Surrogate-model predictions

[surrogate HSE06] zinc-blende GaSb, Al on Ga's site next to Se on Sb's site: complex binding energy for total charge +1 = 0.12 eV